Please note that all values here are machine-learned estimates of the indicated method's results, not actual calculations or measurements. Some random noise has been added.

In the case of the dopant-decorated vacancy Zn3V in diamond-cubic germanium (Fd-3m, #227) with an extra H atom between lattice sites attached, the attachment energy (one extra neutral interstitial joining a neutral cluster, positive if bound) from surrogate HSE06 is 2.0 eV.
If surrogate HSE06 is used for the Nb_Si-Ta_i complex in diamond cubic elemental silicon, the resulting complex binding energy for neutral pair from neutral constituents (isolated defects minus complex) is 1.8 eV.
Property: E_bind (neutral defects, positive if bound); system: the (Ba_Si + Mn_i) complex in Si (silicon); surrogate HSE06 value: 2.3 eV.
Question: For a single GeAs3V defect in Si-I, what is the total binding energy (energy released on assembling the neutral cluster from isolated neutral defects) in surrogate HSE06? Answer: about 6.0 eV.
In this work, the total neutral-cluster binding energy for a complex of one vacancy and two Bi and two Sb on adjoining lattice sites in diamond cubic Si at the surrogate HSE06 level is about 6.7 eV.
According to surrogate HSE06, the binding energy of the added interstitial for an interstitial O atom held at a dopant-vacancy complex of composition S3V in elemental silicon (Si) (remark: all defects neutral) equals 1.39 eV.
This section concerns Cd on Ge's site next to interstitial C in zinc-blende SiGe (F-43m, an ordered alloy), whose complex binding energy (neutral defects, isolated defects minus complex) in surrogate HSE06 is 2.2 eV.
In surrogate HSE06, the pair binding energy (energy released on pairing) for neutral defects associated with Sc on Si's site next to interstitial Au in diamond cubic Si (Fd-3m) is about 2.8 eV.
The surrogate HSE06 value of the binding energy (positive if they attract) (between neutral defects) for Ag on Si's site next to W on Si's site in zinc-blende SiGe (F-43m, an ordered alloy) is 0.62 eV.
The binding energy (positive if they attract) (between neutral defects) that surrogate HSE06 assigns to the (Si_{Ge} + Li_{i}) complex in Ge is -0.2 eV.
The surrogate HSE06 functional places the binding energy (energy cost of separating the pair) for neutral defects for the complex formed by a substitutional cadmium atom and a vanadium interstitial defect in diamond cubic silicon (Fd-3m) at 2.31 eV.
